Estimates, from a fitted model

compound | ML-estimated atomic volume [Å³]
BaH₅C₃SeO₆ = 11.51
Gd₂V₃H₅O₁₀ = 9.82
Cc BaV2As2H8O14 = 10.62
cubic CeSnPd₃ (Pm3̄m) = 19.17
BaRuSO₆ = 14.19
K₃MoS₃BrO = 27.9
H₁₄CaC₄Br₂Cl₄F₂ = 14.06
trigonal SrBe₂P₂ (P3̄m1) = 17.38
Ag₈SiSe₆ = 21.9
orthorhombic CuH₂O₃SN (Ama2) = 10.62
AlH₆C₆NO₂ = 10.71
KNa₄GeSb₃ = 30.5
Be4SeO7 = 9.62
AlP₂S₆ = 24.1
P-1 H7C9SeO2F = 10.92
orthorhombic Ti₃GeC (Cmcm) = 13.87
Ca₅Ge₂P₆ = 22.9
Te₈H₅Cl = 23.6
LiAuI3 = 33.0
CaNdFeRuO₆ = 11.87
Yb2Si2BiW = 21.4
CeSiRu3Pt = 16.50
Ba₁.₉₂Mn₀.₀₈Cu₃Se₂O₂ = 18.47
BaLa₂PtPbO₇ = 15.47